Machine-learning estimates, not calculations

Calculations on cubic Ni3Ge(110) on a monoclinic HfTe3(001) substrate with ML-predicted r2SCAN+rVV10 yield a work of separation (WoS) of 2 J m-2.